{"formula": "TiNbSe4", "sg": "P-6m2", "xc": "ML-r²SCAN+rVV10", "elastic constant (C13) [GPa]": 11}
{"formula": "Ni11Ge3Si3", "sg": "Pmn21", "xc": "ML-DFT-r2SCAN", "elastic constant (C13) [GPa]": 142}
{"formula": "Sc2Mg2Ga3Al", "sg": "Cm", "xc": "ML-DFT-r2SCAN", "elastic constant (C13) [GPa]": 39}
{"formula": "Bi4PtPS2", "sg": "P2/m", "xc": "ML-r²SCAN+rVV10", "elastic constant (C13) [GPa]": 52}